Predictions of a model fitted to DFT for known or invented materials

ML-r²SCAN predicts that ScCuAuIn (F4̄3m) has a free-carrier plasma frequency of 5.2 eV.
ML-r2SCAN+rVV10 predicts that Zn₂SiTe₂SeS (P1) has an average electron effective mass of 0.4 m_e.
ML-r2SCAN+rVV10 with HSE06 band edges predicts that Ni₃Sn₄(100) on top of AlAs(110) (remark: this method failed a lab check) has a ΦBn of 1.0 eV.
ML-r2SCAN with HSE06's shift gives amorphous Ge₃Ta₅₀S₄₇ (remark: a learned potential made the glass; this method failed a lab check) a predicted optical band gap (Tauc) of 2.7 eV.